# Values estimated by a neural network for real and hypothetical materials (not simulated directly)

Ta3Sn on AlGaN2(000-1); ML-r²SCAN; interface energy 0.40 J/m2
orthorhombic BeMg2S3 (No. 44); ML-r²SCAN+rVV10; conduction-band effective mass 0.42 mₑ
SrSn0.25Ti0.75O3–La0.5Y0.5Al0.5Sc0.5O3 heterointerface (substrate: YScO3(001)); an ML model of a dielectric-dependent hybrid with spin–orbit coupling (remark: this method failed a lab check); Ev(SrSn0.25Ti0.75O3) - Ev(La0.5Y0.5Al0.5Sc0.5O3) 0.10 eV
orthorhombic InMgKBr6 (120) surface (No. 60); ML-r²SCAN+rVV10; specific surface energy 0.23 J/m2
bilayer HfSeTe; ML-r²SCAN+rVV10 (remark: this method failed a lab check); energy per unit area required to separate the layers 0.292 J/m2
Ga4SnSb2Se (I-4); ML-r²SCAN+rVV10; shear elastic modulus 30.7 GPa
antimonene monolayer in contact with Ti(10-11); ML-r²SCAN+rVV10; work of separation without relaxation 3.66 J/m2
Y8Ga2Cu5Ni5Ir (P1); ML-r²SCAN; formation enthalpy -0.43 eV atom⁻¹